Estimates, from a fitted model

For each compound: ML-estimated fundamental gap [eV]; ML-estimated heat of formation [eV/atom]; ML-estimated thermal conductivity [W/(m K)]
Ho3AlS6 (No. 36): 3.0, -2.10, 1.6
KAgCl2: 4.3, -1.44, 0.9
Rb2SnCl2Br4: 3.1, -1.54, 0.61
Rb0.4SrLi3.6N2: 1.7, -0.48, 2.6
Ca0.84Fe0.16O: 3.0, -2.97, 4.2
LiGeB3O7: 6.2, -2.50, 5.1
Mg6S14SnZn6: 3.3, -1.26, 3.2
NiGeLi2O4: 4.2, -2.00, 5.0